Surrogate-model predictions

ML-predicted HSE06 hybrid DFT predicts that K on Hf's site next to interstitial Cu in monoclinic HfO2 (P21/c) has a complex binding energy for K_{Hf} (q = +1) + Cu_{i} (q = +2) → (K_{Hf}-Cu_{i}) (q = +3) (positive if bound) of -0.24 eV.
ML-HSE06 hybrid DFT gives the S_{Si}–Sb_{C} center in zinc-blende CSi a complex binding energy for S_{Si} (q = 0) + Sb_{C} (q = +1) → (S_{Si}-Sb_{C}) (q = +1) (positive if bound) of 1.1 eV.
surrogate HSE06 hybrid DFT gives Zn on Si's site next to a vacancy of Si in alpha-quartz SiO2 (P3221) a complex binding energy for Fermi energy at the valence band edge (positive if bound) of 2.87 eV.